ML-r2SCAN+SOC gives AgNaGa2Te2Se2 (C2) a spin-orbit-induced spin splitting in the conduction band of 0.2 meV.
ML-r2SCAN+SOC gives LiRb5Br6 (C2/m) a spin-orbit-induced spin splitting in the conduction band of 0.0 meV.
ML-r2SCAN+SOC predicts that Y6Te3SN2O2 (P-1) has a spin-orbit-induced spin splitting in the conduction band of 0.0 meV.
ML-r2SCAN+SOC gives Ca(PF6)2 (calcium hexafluorophosphate) (P1) a spin-orbit-induced spin splitting in the conduction band of 0.0 meV.
ML-r2SCAN+SOC predicts that CaScInBr6 (P312) has a spin-orbit-induced spin splitting in the conduction band of 2.8 meV.
ML-r2SCAN+SOC gives NaAlS2 (I4/mcm) a spin-orbit-induced spin splitting in the conduction band of 0.0 meV.
ML-r2SCAN+SOC predicts that CaMg7Zn8Si16As32 (I-4) has a spin-orbit-induced spin splitting in the conduction band of 0.1 meV.
ML-r2SCAN+SOC predicts that C11H15N5Ga (P-1) has a spin-orbit-induced spin splitting in the conduction band of 0.0 meV.
ML-r2SCAN+SOC predicts that Tl2SBr2I4 (I4/m) has a spin-orbit-induced spin splitting in the conduction band of 0.0 meV.
ML-r2SCAN+SOC gives Ag2MgSnTe4 (I-42m) a spin-orbit-induced spin splitting in the conduction band of 0.3 meV.
ML-r2SCAN+SOC gives La2MoN4 (Pnma) a spin-orbit-induced spin splitting in the conduction band of 0.0 meV.
ML-r2SCAN+SOC predicts that Zn2InPSe2 (P3m1) has a spin-orbit-induced spin splitting in the conduction band of 0.0 meV.